Machine-learning estimates, not calculations

compound  functional  remark  ideal work of separation [J/m2]
P6_3/mmc NiSb (10-10)/P6_3/mcm Ti5Si3 (10-10)  estimated r²SCAN+rVV10  -  2.8
R-3m PdCoO2 (0001)/P6_222 NbGe2 (10-11)  estimated r²SCAN+rVV10  -  4.3
P6_3/mcm Y5Ge3 (0001)/F-43m AlSb (111)A  estimated r²SCAN+rVV10  this method failed a lab check: work of separation  2.1
Pnma PtSi (100)/Cmcm SrSn (001)  estimated r²SCAN+rVV10  -  2
I4/mmm TiH2 (101)/P-62m Pd2Si (10-10)  estimated r²SCAN+rVV10  -  2.2
Pm-3m Ti3InN (111)/Pnnm InS (101)  estimated r²SCAN+rVV10  this method failed a lab check: work of separation  2.7
I4_1/amd Mo2N (101)/I-4 Ni3P (100)  estimated r²SCAN+rVV10  -  5.2
Pm-3m ThTe(110) on P4/mmm Ba2Nb5O9(001)  estimated r²SCAN+rVV10  -  1.6
P6_3/mmc Nb2AlC (0001)/C2/m TaAs2 (10-1)  estimated r²SCAN+rVV10  -  3.3
Pm-3m ScPt (111)/P6_3/mmc Nb4AlC3 (0001)  estimated r²SCAN+rVV10  -  3.5
CaTiO3 (001)–Al (001) interface  estimated r²SCAN+rVV10  this method failed a lab check: a work of adhesion's change between two substrates  1.1
P21/m ZrSe3(001) on P-1 HfZrO4(001) [baddeleyite (001)]  estimated r²SCAN+rVV10  -  0.4
Ibam V6Si5(010) on I41md NbAs(001)  estimated r²SCAN+rVV10  -  4.5
Fm-3m Pt (100)/P6_3/mmc Mg (0001)  estimated r²SCAN+rVV10  -  4.5
Pm-3m FeNi3(110) on F-43m BN(110)  estimated r²SCAN+rVV10  this method failed a lab check: work of separation  2.6
I41/amd YSi2(101) on Pm-3m NbIr3(100)  estimated r²SCAN+rVV10  -  5